Formula  Functional  Remark  E [GPa]
non-crystalline germanium-antimony-sulfur (22 at.% Ge, 45 at.% Sb and 33 at.% S)  ML-r²SCAN+rVV10  a learned potential made the glass  31.1
amorphous Mo54B46 oxide  ML-r²SCAN+rVV10  a learned potential made the glass  38.7
amorphous titanium-platinum-zirconium (39 at.% Ti, 35 at.% Pt and 26 at.% Zr)  ML-r2SCAN meta-GGA  a learned potential made the glass; the modulus is about 15% above a fully relaxed glass's  101
non-crystalline Si0.674N0.326:H (5 at.% H, density 1.357 g/cm³)  ML-r²SCAN+rVV10  a learned potential made the glass  47.8
non-crystalline Al30.9Ba6Si6O42.9N14.3  ML-r²SCAN+rVV10  a learned potential made the glass  123
amorphous Zr92Al8 oxide  ML-r²SCAN+rVV10  a learned potential made the glass  141
amorphous Sn34Si31Zr17Zn18 oxide  ML-r²SCAN+rVV10  a learned potential made the glass  100
amorphous Hf58Fe20Zr14Si8 oxide  ML-r²SCAN+rVV10  a learned potential made the glass  129
non-crystalline germanium-arsenic-antimony (24 at.% Ge, 9 at.% As and 67 at.% Sb)  ML-r²SCAN+rVV10  a learned potential made the glass  36.1
non-crystalline Si34Ca2.6O49.5N14  ML-r²SCAN+rVV10  a learned potential made the glass  98
amorphous Hf52Ti30Ni18 oxide  ML-r²SCAN+rVV10  a learned potential made the glass  136
non-crystalline Al22.2B11.7Si5.1O61  ML-r²SCAN+rVV10  a learned potential made the glass  99